Values estimated by a neural network for possibly hypothetical materials:

LaAl0.25In0.75O3/LaGaO3 on PrAlO3(001)
functional: an ML model of a dielectric-dependent hybrid with spin–orbit coupling
remark: this method failed a lab check
hole barrier from LaAl0.25In0.75O3 into LaGaO3: 0.47 eV

β-Al0.25In0.5Ga1.25O3/β-Al1.5Ga0.5O3 on β-Al0.5Ga1.5O3(010)
functional: an ML model of a dielectric-dependent hybrid with spin–orbit coupling
remark: this method failed a lab check
hole barrier from β-Al0.25In0.5Ga1.25O3 into β-Al1.5Ga0.5O3: 0.33 eV

junction between β-(Al0.625Ga0.375)2O3 and β-(Al0.75Ga0.25)2O3 grown on β-Al0.5In0.5GaO3(−201)
functional: an ML model of a dielectric-dependent hybrid with spin–orbit coupling
remark: this method failed a lab check
hole barrier from β-Al1.25Ga0.75O3 into β-Al1.5Ga0.5O3: 0.10 eV

La0.5Bi0.5ScO3/LaAl0.25Sc0.75O3 on SrTiO3(001)
functional: an ML model of a dielectric-dependent hybrid with spin–orbit coupling
remark: this method failed a lab check
hole barrier from La0.5Bi0.5ScO3 into LaAl0.25Sc0.75O3: 0.92 eV

Sr0.5Pb0.5HfO3/LaAl0.75Lu0.25O3 on YGa0.25Lu0.75O3(001)
functional: an ML model of a dielectric-dependent hybrid with spin–orbit coupling
remark: this method failed a lab check
hole barrier from Sr0.5Pb0.5HfO3 into LaAl0.75Lu0.25O3: 0.56 eV

junction between β-AlGaO3 and β-Al0.25In0.5Ga1.25O3 grown on β-In0.25Ga1.75O3(−201)
functional: an ML model of a dielectric-dependent hybrid with spin–orbit coupling
remark: this method failed a lab check
hole barrier from β-AlGaO3 into β-Al0.25In0.5Ga1.25O3: -0.41 eV

junction between β-AlIn0.25Ga0.75O3 and β-Ga2O3 grown on β-Al1.5Ga0.5O3(001)
functional: an ML model of a dielectric-dependent hybrid with spin–orbit coupling
remark: this method failed a lab check
hole barrier from β-AlIn0.25Ga0.75O3 into β-Ga2O3: -0.07 eV

junction between β-AlIn0.5Ga0.5O3 and β-Al0.5In0.25Ga1.25O3 grown on β-Al0.25Ga1.75O3(010)
functional: an ML model of a dielectric-dependent hybrid with spin–orbit coupling
remark: this method failed a lab check
hole barrier from β-AlIn0.5Ga0.5O3 into β-Al0.5In0.25Ga1.25O3: -0.13 eV

junction between β-(Al0.625Ga0.375)2O3 and β-Al0.25In0.25Ga1.5O3 grown on β-Ga2O3(001)
functional: an ML model of a dielectric-dependent hybrid with spin–orbit coupling
remark: this method failed a lab check
hole barrier from β-Al1.25Ga0.75O3 into β-Al0.25In0.25Ga1.5O3: -0.20 eV

junction between SrTi0.75Ge0.25O3 and KTa0.5Sb0.5O3 grown on SrTiO3(001)
functional: an ML model of a dielectric-dependent hybrid with spin–orbit coupling
remark: this method failed a lab check
hole barrier from SrTi0.75Ge0.25O3 into KTa0.5Sb0.5O3: 0.82 eV

junction between SrZr0.75Sn0.25O3 and Ba0.5Ca0.5Zr0.25Hf0.75O3 grown on AgTaO3(001)
functional: an ML model of a dielectric-dependent hybrid with spin–orbit coupling
remark: this method failed a lab check
hole barrier from SrZr0.75Sn0.25O3 into Ba0.5Ca0.5Zr0.25Hf0.75O3: -0.07 eV

junction between SrHfO3 and Ba0.5Pb0.5TiO3 grown on Ba0.5Pb0.5SnO3(001)
functional: an ML model of a dielectric-dependent hybrid with spin–orbit coupling
remark: this method failed a lab check
hole barrier from SrHfO3 into Ba0.5Pb0.5TiO3: -1.20 eV

BaHf0.25Ti0.75O3/Ba0.5Pb0.5Hf0.5Ti0.5O3 on NdScO3(001)
functional: an ML model of a dielectric-dependent hybrid with spin–orbit coupling
remark: this method failed a lab check
hole barrier from BaHf0.25Ti0.75O3 into Ba0.5Pb0.5Hf0.5Ti0.5O3: -0.59 eV

junction between La0.5Bi0.5LuO3 and BaSnO3 grown on LaInO3(001)
functional: an ML model of a dielectric-dependent hybrid with spin–orbit coupling
remark: this method failed a lab check
hole barrier from La0.5Bi0.5LuO3 into BaSnO3: 1.50 eV

junction between β-(Al0.125Ga0.875)2O3 and β-Al0.25In0.5Ga1.25O3 grown on β-Al0.25In0.5Ga1.25O3(010)
functional: an ML model of a dielectric-dependent hybrid with spin–orbit coupling
remark: this method failed a lab check
hole barrier from β-Al0.25Ga1.75O3 into β-Al0.25In0.5Ga1.25O3: -0.03 eV

junction between KTa0.25Sb0.75O3 and BiGaO3 grown on SrTiO3(001)
functional: an ML model of a dielectric-dependent hybrid with spin–orbit coupling
remark: this method failed a lab check
hole barrier from KTa0.25Sb0.75O3 into BiGaO3: -1.60 eV

junction between PbTiO3 and SrHf0.25Ge0.75O3 grown on LSAT(001)
functional: an ML model of a dielectric-dependent hybrid with spin–orbit coupling
remark: this method failed a lab check
hole barrier from PbTiO3 into SrHf0.25Ge0.75O3: 1.48 eV

junction between β-(Al0.375Ga0.625)2O3 and β-InScO3 grown on β-Al1.5In0.25Ga0.25O3(010)
functional: an ML model of a dielectric-dependent hybrid with spin–orbit coupling
remark: this method failed a lab check
hole barrier from β-Al0.75Ga1.25O3 into β-InScO3: -0.30 eV

junction between LaSc0.75In0.25O3 and LaAl0.5Sc0.5O3 grown on SrTiO3(001)
functional: an ML model of a dielectric-dependent hybrid with spin–orbit coupling
remark: this method failed a lab check
hole barrier from LaSc0.75In0.25O3 into LaAl0.5Sc0.5O3: 0.11 eV

junction between Sr0.5Pb0.5Hf0.25Sn0.75O3 and KTa0.25Nb0.75O3 grown on Sr0.5Pb0.5Zr0.75Ge0.25O3(001)
functional: an ML model of a dielectric-dependent hybrid with spin–orbit coupling
remark: this method failed a lab check
hole barrier from Sr0.5Pb0.5Hf0.25Sn0.75O3 into KTa0.25Nb0.75O3: 0.38 eV

junction between β-(In0.125Ga0.875)2O3 and β-(Al0.75In0.25)2O3 grown on β-In0.5Ga1.5O3(−201)
functional: an ML model of a dielectric-dependent hybrid with spin–orbit coupling
remark: this method failed a lab check
hole barrier from β-In0.25Ga1.75O3 into β-Al1.5In0.5O3: 0.25 eV

junction between LaGa0.75Sc0.25O3 and AgSbO3 grown on K0.5Ag0.5TaO3(001)
functional: an ML model of a dielectric-dependent hybrid with spin–orbit coupling
remark: this method failed a lab check
hole barrier from LaGa0.75Sc0.25O3 into AgSbO3: -0.70 eV

junction between β-(Al0.75In0.25)2O3 and β-Al1.25In0.25Ga0.5O3 grown on β-Al0.75In0.5Ga0.75O3(001)
functional: an ML model of a dielectric-dependent hybrid with spin–orbit coupling
remark: this method failed a lab check
hole barrier from β-Al1.5In0.5O3 into β-Al1.25In0.25Ga0.5O3: -0.08 eV

junction between PbZr0.5Ti0.5O3 and Sr0.5Pb0.5SnO3 grown on CaSn0.25Ti0.75O3(001)
functional: an ML model of a dielectric-dependent hybrid with spin–orbit coupling
remark: this method failed a lab check
hole barrier from PbZr0.5Ti0.5O3 into Sr0.5Pb0.5SnO3: 0.43 eV